Machine-learning estimates, not calculations

| compound | method | remark | work of separation [J/m²] |
|---|---|---|---|
| Nb3Sn(111) (Pm-3n)/Ni2In3(0001) (P-3m1) stack | surrogate r²SCAN+rVV10 | - | 3.22 |
| Ti2O(10-10) (P-3m1)/V6Si5(110) (Ibam) stack | surrogate r²SCAN+rVV10 | - | 4.72 |
| Ta2B(211) (I4/mcm)/ErNiSb(110) (F-43m) stack | surrogate r²SCAN+rVV10 | this method failed a lab check: work of separation | 2.98 |
| CrSi2(10-10) (P6_222)/Ba2BiSbO6(11-20) (R-3) stack | surrogate r²SCAN+rVV10 | - | 2.45 |
| Al(111) on GeO2(110) (rutile structure) | surrogate r²SCAN+rVV10 | this method failed a lab check: a work of adhesion's change between two substrates | 1.46 |
| Ni2Si(001) (Pnma)/FeAl6(001) (Cmcm) stack | surrogate r²SCAN+rVV10 | - | 3.63 |
| TiIr3(100) (Pm-3m)/ZrSi(010) (Cmcm) stack | surrogate r²SCAN+rVV10 | - | 6.54 |
| SrIn2P2(0001) (P6_3/mmc)/SnS2(0001) (P-3m1) stack | surrogate r²SCAN+rVV10 | - | 0.75 |
| Ta2Si(112) (I4/mcm)/Co(10-11) (P6_3/mmc) stack | surrogate r²SCAN+rVV10 | - | 4.53 |
| SrHg(100) (Pm-3m)/K3OI(100) (Pm-3m) stack | surrogate r²SCAN+rVV10 | this method failed a lab check: work of separation | 0.73 |
| RuB2(100) (Pmmn)/Zr3GeO8(101) (I-42m) stack | surrogate r²SCAN+rVV10 | this method failed a lab check: work of separation | 2.18 |
| PrCd(111) (Pm-3m)/ZrNi3(0001) (P6_3/mmc) stack | surrogate r²SCAN+rVV10 | - | 3.07 |